Task: estimate the ML-r²SCAN with HSE06 band edges result for VIr/N-terminated diamond(001) (remark: this method failed a lab check).
Answer: electron barrier 3.33 eV

Task: estimate the ML-r²SCAN+rVV10 with HSE06 band edges result for the Ti$_{3}$C$_{2}$Cl$_{2}$/ML MoSi$_{2}$N$_{4}$ junction (remark: this method failed a lab check).
Answer: electron barrier 1.24 eV

Task: estimate the ML-r²SCAN with HSE06 band edges result for PtAl$_{2}$/Ga$_{2}$AsP(001) (remark: this method failed a lab check).
Answer: electron barrier 1.16 eV

Task: estimate the ML-r²SCAN on a learned potential's paths result for migration of the sulfur vacancy in SSc$_{4}$SiTe$_{2}$ (P2/m) (path: the easiest).
Answer: migration barrier 2.86 eV

Q: What does ML-r²SCAN with HSE06 band edges give for ZrGa$_{2}$/GaP(001) (remark: this method failed a lab check)?
A: The electron barrier is 0.99 eV.

Task: estimate the ML-DFT (r2SCAN) result for Ca$_{4}$CoPPt$_{8}$Rh$_{2}$ (P$\bar{6}$m2).
Answer: plasma frequency 3.13 eV

Q: What does ML-r²SCAN+rVV10 give for amorphous Ti79Ca21 oxynitride with 44% N (remark: a learned potential made the glass)?
A: The Young's modulus is 135 GPa.

Task: estimate the ML-r²SCAN+rVV10 result for Zn(0001) on a zircon-type YVO$_{4}$(100) substrate (remark: this method failed a lab check).
Answer: work of separation 0.47 J/m²

Task: estimate the ML-r²SCAN with HSE06 band edges result for the point defect Mg$_{\mathrm{In}}$ in AsInO$_{4}$ (Cmcm) (in the growth limit that most favours this defect) (remark: further charges may be stable).
Answer: formation energy with Fermi level in mid gap 1.11 eV

Q: What does ML-DFT (r2SCAN) give for NdO$_{6}$Sr$_{2}$Ta (R$\bar{3}$) (remark: without LO-TO splitting)?
A: The highest zone-center phonon frequency is 803 cm⁻¹.

Task: estimate the ML-r²SCAN+rVV10 result for Cmc21 BaMgF4(010) on P-3m1 ZrS2(0001) (remark: this method failed a lab check).
Answer: work of separation 0.27 J/m²

Q: What does ML-DFT (r2SCAN) give for Nb$_{10}$Zn (C2/m)?
A: The formation energy is 0.03 eV per atom.

Task: estimate the ML-r²SCAN+rVV10 result for Fm-3m Rb2SnCl6(110) on Fm-3m CaO(100) (remark: this method failed a lab check).
Answer: work of separation 0.27 J/m²

Task: estimate the ML-DFT (r2SCAN) result for amorphous SiO2/HfO2 with an oxide layer of 75% Po and 25% P (remark: a learned potential made the glass; this method failed a lab check; the HfO2 is largely crystalline).
Answer: threshold shift -0.980 V

Task: estimate the ML-DFT (r2SCAN) result for Ag$_{6}$CaZn$_{6}$ (Immm).
Answer: plasma frequency 5.79 eV

Task: estimate the ML-hybrid DFT (HSE06) result for the point defect F$_{\mathrm{O}}$ in Hf$_{3}$O$_{8}$Zr (P1) (remark: further charges may be stable).
Answer: transition level above valence band (0/-1) 5.50 eV